Machine-learned estimates follow: all values approximate what the named method would give, and none is a calculation or measurement. Some random noise has been added.

This section concerns the Sn(100)/TiN(001) (rock salt structure) junction incorporating 6.7e14 Cl atoms per square centimetre (remark: this method has passed no lab check, and failed one on pairs that react), whose relaxed work of adhesion in estimated r2SCAN+rVV10 is 0.7 J/m2.
The estimated r2SCAN+rVV10 functional places the relaxed work of separation (impurity left on the energetically preferred surface) for Cr(110) in contact with Ta2O5(111) (B-type pentoxide structure) across an interface containing Cl impurities at 1.3e15 cm⁻² (remark: this method failed a lab check: a work of adhesion's change between two substrates) at about 0.54 J/m².
System: TaN-ended Ta2N(-12-11) (ε-Fe2N structure) coated with TiN(001), with a sheet density of 5.9e14 H atoms per cm² at the boundary (remark: this method has passed no lab check, and failed one on pairs that react); functional: estimated r2SCAN+rVV10; relaxed film-substrate work of separation: 2.12 J/m².
Method: estimated r2SCAN+rVV10; property: relaxed work of separation; structure: a layer of Ni(111) on a substrate of Ti-ended 312 MAX-type Ti3AlC2(0001) with F at a dose of 9.2e14 cm^-2 sandwiched between them (remark: this method has passed no lab check, and failed one on pairs that react); value: 1.37 J/m2.
